# ML estimates for materials that may not exist

| crystal | theory | remark | ΔE_v (film relative to the substrate) [eV] |
|---|---|---|---|
| HgCdTe2 (001) [P-4m2] [zincblende (100)]/BaZrO3 (100) [Pm-3m] heterostructure | ML-r2SCAN+rVV10 with HSE06 band edges | - | 1.96 |
| SrF2 (110) [Fm-3m]/ThNiSn (110) [F-43m] heterostructure, lattice match 2 | ML-r2SCAN+rVV10 with HSE06 band edges | - | -6.72 |
| CaCO3 (21-34) [R-3c]/AlAs (110) [F-43m] heterostructure | ML-r2SCAN+rVV10 with HSE06 band edges | - | -3.42 |
| SiO2 (100) [P41212]/Sr4As2O (001) [I4/mmm] heterostructure | ML-r2SCAN+rVV10 with HSE06 band edges | - | -4.53 |
| P-3m1 BaMg2As2(10-11) on P4mm BaTiO3(100) | ML-r2SCAN+rVV10 with HSE06 band edges | - | 3.02 |
| I-42d SiO2(101) on Fd-3m La2Zr2O7(110) | ML-r2SCAN+rVV10 with HSE06 band edges | - | -1.91 |
| BN (100) [F-43m]/LiZnN (110) [F-43m] heterostructure | ML-r2SCAN+rVV10 with HSE06 band edges | - | -0.28 |
| MgF2 (110) [P42/mnm]/SiO2 (100) [P41212] heterostructure | ML-r2SCAN+rVV10 with HSE06 band edges | - | -1.67 |
| PtAs2 (100) [Pa-3]/LiI (111) [Fm-3m] heterostructure | ML-r2SCAN+rVV10 with HSE06 band edges | - | 1.03 |
| Xe (110) [Fm-3m]/Sc2O2S (0001) [P63/mmc] heterostructure | ML-r2SCAN+rVV10 with HSE06 band edges | - | -2.25 |
| Cu3NbS4 (110) [P-43m]/Si (100) [Fd-3m] heterostructure | ML-r2SCAN+rVV10 with HSE06 band edges | - | -1.07 |
| CdSnP2 (110) [I-42d]/GeTe (100) [Fm-3m] heterostructure | ML-r2SCAN+rVV10 with HSE06 band edges | - | -0.99 |
| WSe2 (0001) [P63/mmc]/BaSnO3 (110) [Pm-3m] heterostructure | ML-r2SCAN+rVV10 with HSE06 band edges | - | 2.43 |
| R-3 CaSnF6(01-12) on F-43m GaP(111)B | ML-r2SCAN+rVV10 with HSE06 band edges | - | -6.17 |
| GeO2 (100) [P42/mnm]/GaF3 (10-14) [R-3c] heterostructure | ML-r2SCAN+rVV10 with HSE06 band edges | - | 2.43 |
| P42/nmc HfO2(100) on I23 Bi12GeO20(110) | ML-r2SCAN+rVV10 with HSE06 band edges | - | -0.71 |
| Pm-3m Na3OCl(100) on P-3m1 La2O3(0001) | ML-r2SCAN+rVV10 with HSE06 band edges | - | 0.18 |
| GeTe (110) [Fm-3m]/GaGeTe (0001) [R-3m] heterostructure | ML-r2SCAN+rVV10 with HSE06 band edges | - | 0.21 |
| P-1 In4Sn3O12(001) on I-4 Fe2ZnSnS4(001) | ML-r2SCAN+rVV10 with HSE06 band edges | - | -2.52 |
| KLaO2 (0001) [R-3m]/MnF2 (100) [P42/mnm] heterostructure | ML-r2SCAN+rVV10 with HSE06 band edges | - | 3.51 |
| Fm-3m PbSe(100) on Fddd Sc2Te3(001) | ML-r2SCAN+rVV10 with HSE06 band edges | - | -0.42 |
| MnF2 (100) [P42/mnm]/Sc2O3 (100) [Ia-3] heterostructure | ML-r2SCAN+rVV10 with HSE06 band edges | - | 0.54 |
| InP (100) [F-43m]/ThOS (001) [P4/nmm] heterostructure | ML-r2SCAN+rVV10 with HSE06 band edges | - | 1.46 |
| Si (100) [Fd-3m]/InGaO3 (0001) [P63/mmc] heterostructure | ML-r2SCAN+rVV10 with HSE06 band edges | - | 3.23 |
| RbBr (100) [Fm-3m]/Mg2SiO4 (100) [Pnma] heterostructure | ML-r2SCAN+rVV10 with HSE06 band edges | - | 0.25 |
| CsAu (110) [Pm-3m]/NdAlO3 (10-14) [R-3c] heterostructure | ML-r2SCAN+rVV10 with HSE06 band edges | 4f levels left out | 2.56 |
| Na2PtO2 (011) [Immm]/SrMg2Sb2 (0001) [P-3m1] heterostructure | ML-r2SCAN+rVV10 with HSE06 band edges | - | -1.70 |
| Sr3Ti2O7 (001) [I4/mmm]/AlGaN2 (100) [Pmc21] [wurtzite (11-20)] heterostructure | ML-r2SCAN+rVV10 with HSE06 band edges | - | -1.84 |
| Pnma NaMgF3(001) on Fm-3m PbTe(110) | ML-r2SCAN+rVV10 with HSE06 band edges | - | -5.69 |
| BN (110) [F-43m]/CuI (10-10) [P63mc] heterostructure | ML-r2SCAN+rVV10 with HSE06 band edges | - | -2.73 |
| ZrO2 (001) [P42/nmc]/Na2Te (110) [Fm-3m] heterostructure | ML-r2SCAN+rVV10 with HSE06 band edges | - | -2.78 |
| XeF2 (101) [I4/mmm]/RbSmO2 (10-14) [R-3m] heterostructure | ML-r2SCAN+rVV10 with HSE06 band edges | 4f levels left out | -2.06 |